According to ML-r2SCAN+rVV10, orthorhombic barium beryllium arsenide Ba₂BeAs₂ (Ibam) (remark: without LO-TO splitting) has a highest Γ-point phonon frequency of 439 1/cm.
At the ML-DD-RSH-CAM level, Co substituting for Zn in monoclinic Li₃Zn₂SbO₆ (C2/m) (remark: further charges may be stable) shows a (1+/0) level relative to the valence band maximum of 2.67 eV.
At the ML-HSE level, monoclinic PIO₄ (C2/c) shows a high-frequency dielectric constant of 3.45.
According to an ML model of the study of a defect (r2SCAN+rVV10, against HSE06's band edges), Mo substituting for Ag in monoclinic LaAg₃P₂O₈ (C2/c) (remark: further charges may be stable) has a defect formation energy for a midgap Fermi level, minimized over the allowed atomic chemical potentials of 3.85 eV.
According to ML-r2SCAN+rVV10 with HSE06 band edges, hexagonal Pt₂B (0001) deposited on hexagonal Sr₃GaN₃ (0001) (remark: this method failed a lab check) has a Schottky barrier Φn of -0.20 eV.
According to ML-HSE, monoclinic RbLaP₂O₇·2H₂O (P2₁/c) has an estimated Eg of 7.40 eV.
According to ML-r2SCAN+U, monoclinic nickel tin fluoride NiSn₂F₆ (C2/c) has an electron effective mass of 2.38 m₀.
According to ML-r2SCAN+rVV10, amorphous Ga8Sb5Te47S40 (remark: a learned potential made the glass) has a Young's modulus of 20.8 GPa.
At the ML-r2SCAN+rVV10 with HSE06 band edges level, zirconium nitride (100)/1L-GaSe (remark: this method failed a lab check) shows a Schottky barrier Φn of 0.47 eV.
At the ML-r2SCAN+rVV10 level, orthorhombic strontium bismuth sulfide SrBi₂S₄ (Pnma) shows an electron effective mass of 0.48 m₀.
At the ML-r²SCAN level, the (331) surface of Ti5Al7Pt4Rh2 (P-43m) shows a WF of 4.24 eV.
At the ML-r2SCAN+rVV10 level, W₀.₃₆B₀.₃₃Ba₀.₃₁O₁.₈₉ glass (remark: a learned potential made the glass) shows a formation energy per atom of -2.69 eV atom⁻¹.